This document contains no calculations or measurements, only machine-learned estimates of what each named method would give. Some random noise has been added.

Method: ML-HSE06; property: pair binding energy (neutral charge states, negative if unbound); structure: an interstitial Mn atom in the first coordination shell of Te at a site normally held by P in GaP (F-43m); value: 0.38 eV.
Note that the ML-HSE06 defect binding energy (pair and separate parts all uncharged, positive means bound) for Cr on the Sc sublattice paired with the Pd_i defect at nearest-neighbour distance in bixbyite Sc2O3 is 1.4 eV.
With ML-HSE06, the defect-pair binding energy for a single Cl atom replacing S directly beside substitutional O on the S site in monolayer MoS2 (remark: all defects neutral) is 0.49 eV.
ML-HSE06 predicts the neutral complex binding energy for wurtzite GaN with an extra vanadium atom between lattice sites sitting right next to a single Mg atom replacing Ga to be about 4.26 eV.
The short answer is that the ML-HSE06 pair binding strength (energy by which the neutral pair lies below its separate neutral constituents) for the N_S substitutional defect as a nearest neighbour of a single Hf interstitial in bulk 2H-WS2 is 3.0 eV.
The ML-HSE06 result for the binding energy (cost of moving the two defects far apart, all species neutral) of substitutional Re on the Mo site directly beside an extra Ru atom between lattice sites in bulk 2H-MoS2 is about 0.7 eV.
The ML-HSE06 value of the binding energy (neutral pair relative to its separate neutral parts, positive if bound) for an added Zr atom on top of the layer directly beside an added Ni atom on top of the layer in monolayer MoSe2 is 2.0 eV.
With the ML-HSE06 functional, the binding energy (energy released when two neutral defects form a neutral pair) for a defect pair in ZnSe with Re on the Zn sublattice next to substitutional Si on the Se site works out to about 3.7 eV.
For ZnO (P63mc) containing Sb occupying one Zn site and the Ti_Zn substitutional defect as nearest neighbours (remark: all defects neutral), we find the ML-HSE06 pair binding energy to be about 0.6 eV.
For reference, the ML-HSE06 pair stabilization energy (energy saved by combining two neutral defects into a neutral complex) for Br at a site normally held by N directly beside the H-on-N substitution in bulk hexagonal BN is 5.5 eV.
For the 1NN complex of Ta on the Mo sublattice with Se on the S sublattice in monolayer MoS2, the neutral-pair binding energy at the ML-HSE06 level of theory is 0.6 eV.
In the case of bulk 2H-MoS2 containing the Bi-on-S substitution and Be occupying one Mo site as nearest neighbours, the binding energy (cost of moving the two defects far apart, all species neutral) from ML-HSE06 is about 1.17 eV.
Entry for a single Ni interstitial as a nearest neighbour of the Ti-on-Si substitution in 3C-SiC (remark: all defects neutral): ML-HSE06 pairwise binding energy = 1.1 eV.
